- orthorhombic InHf6N4 in Cmcm, No. 63, neutral N vacancy, N-rich limit: ML-DFT-r2SCAN E_form 3.39 eV
- amorphous Co0.93H0.07 (2.277 g/cc): ML-r2SCAN+rVV10 (remark: a learned potential made the glass) modulus of elasticity 178 GPa
- film of Ti(10-10) [P6_3/mmc] on Ta3N5(110) [Cmcm]: ML-r2SCAN+rVV10 (remark: this method failed a lab check) separation work 4.07 J/m^2
- tetragonal Sr6N2Po3 in I4_1/amd, No. 141: ML-r2SCAN+rVV10 CBM effective mass 0.35 m_e
- amorphous Si55Y34B11 oxide: ML-r2SCAN+rVV10 (remark: a learned potential made the glass) modulus of elasticity 79 GPa
- LiScGe2O6 pyroxene: ML-DFT-r2SCAN predicted band-gap energy 4.50 eV
- interface between crystalline Zr3AlC4 and amorphous Al2O3: ML-DFT-r2SCAN (remark: a learned potential made the glass) ideal work of separation with unrelaxed surfaces 2.93 J/m^2
- interface of Ga0.6875In0.3125As with Al0.4375In0.5625As, pseudomorphic on AlP0.25Sb0.75(110): ML-HSE06 + spin-orbit coupling (remark: this method failed a lab check) conduction-band offset (In0.5625Al0.4375As minus In0.3125Ga0.6875As) 0.51 eV
- amorphous As39Te51Se10: ML-DFT-HSE06 (remark: a learned potential made the glass) predicted E_gap (excl. tail states) 1.42 eV
- amorphous As15Sb5Ge9S71: an ML model of a learned potential mass density (ρ) 2.73 g/cc
- Pa2Sn4O9 in C2/m, temperature: 300: ML-DFT-r2SCAN average lattice thermal conductivity κL at 300 K without isotope scattering (Boltzmann transport equation, r2SCAN) 2.72 W/mK
- polar orthorhombic hafnia-structured ZrO2(210) covered by Bi(0001): ML-r2SCAN+rVV10 (remark: this method failed a lab check) ideal work of separation (W_sep) 0.48 J/m^2
- amorphous In0.51P0.3La0.19O1.8: ML-r2SCAN+rVV10 (remark: a learned potential made the glass) modulus of elasticity 78 GPa
- film of Nb3Au(100) [Pm-3n] on TiAl(101) [P4/mmm]: ML-r2SCAN+rVV10 (remark: this method failed a lab check) separation work 3.90 J/m^2
- orthorhombic beryllium orthovanadate in Cmc2_1, No. 36: ML-r2SCAN+U (remark: without LO-TO splitting) maximum zone-center phonon frequency (no LO-TO splitting) 1036 cm-1
- TbLuZn2O5 in P1: ML-r2SCAN and r2SCAN+rVV10 high-frequency relative permittivity 4.15
- cubic Rh3PdGe2 in Fm-3m, No. 225: ML-DFT-r2SCAN bulk resistivity at room temperature 14.1 μΩ cm
- tetragonal CsBiOF4 in P4_2/m, No. 84: ML-DFT-r2SCAN CBM effective mass 1.00 m_e
- orthorhombic Ho3In5(101) surface in Cmcm, No. 63: ML-DFT-r2SCAN E_vac − EF 3.93 eV
- Cmcm ScGe2(010) on Cc Cu2GeSe3(010): ML-r2SCAN+rVV10 with HSE06 band edges (remark: this method failed a lab check) Schottky barrier to the conduction band -0.10 eV
- K3SbSe3S in R3c: ML-DFT-r2SCAN high-frequency relative permittivity 4.15
- monoclinic Rb2WS2F4 in C2, No. 5: ML-DFT-HSE06 predicted band-gap energy 3.33 eV
- stack of two HfTe2 monolayers: ML-r2SCAN+rVV10 (remark: this method failed a lab check) interfacial work of separation 0.310 J/m^2
- triclinic MgSi3Ag6Hg4S14 in P1, No. 1, S vacancy: ML-DFT-HSE06 (remark: further charges may be stable) (0/-) defect level above the top of the valence band 1.71 eV